Source of all values: a machine-learned model estimating the named method's output, not calculations or measurements. Some random noise has been added.

For Ga on the Cd sublattice paired with the Hf interstitial at nearest-neighbour distance in CdTe, the neutral-pair binding energy expected from estimated HSE06 is 1.1 eV.
Checked the estimated r2SCAN+rVV10 impurity-modified work of separation for the TiN(001)/VB(101) (CrB structure) interface with C at 0.50 monolayer coverage (remark: this method has passed no lab check, and failed one on pairs that react) and got 1.3 J/m2.
Here the pairwise binding energy for O occupying one C site and a single Pt atom replacing Si in adjacent positions in the 3C-SiC lattice (remark: all defects neutral) is given by estimated HSE06 as 2.8 eV.
According to estimated r2SCAN, the dopant segregation energy (best interface site relative to the semiconductor interior, negative if the interface is preferred) for an interstitial Ta atom in the interfacial region of Zr5Si3 (Mn5Si3 type)/Si(111) (remark: an idealized interface) equals about -2.8 eV.
According to estimated HSE06, the pair binding energy for the Pd_i defect paired with the W interstitial at nearest-neighbour distance in silicon (remark: all defects neutral) equals about 0.9 eV.
According to estimated HSE06, the pairwise binding energy for the Cr_Al substitutional defect and vanadium at an interstitial site in adjacent positions in the AlN (P63mc) lattice (remark: all defects neutral) equals 2.2 eV.
The table lists the estimated HSE06 binding energy for a single Pd interstitial taken up by a vacancy on the Zn sublattice in zinc-blende ZnTe (remark: all defects neutral) as 3.01 eV.
The estimated HSE06 number for the pair stabilization energy (energy saved by combining two neutral defects into a neutral complex) of a pair of adjacent defects in SiGe, ordered as zinc blende (the real alloy is random) comprising a single W interstitial and Ru on the Ge sublattice is 1.8 eV.
Question: For a cluster of two Sb and one In substituted next to a vacancy in Ge (Fd-3m), what is the cluster binding energy (isolated neutral vacancy and dopants minus the neutral cluster) in estimated HSE06? Answer: 4.2 eV.
With estimated r2SCAN+rVV10, the interfacial work of separation for an interface holding an amount of B equivalent to 0.83 ML between Pd(001) and TaN-ended TaN(10-11) (tungsten carbide structure) (remark: this method has passed no lab check, and failed one on pairs that react) is 3.3 J/m2.
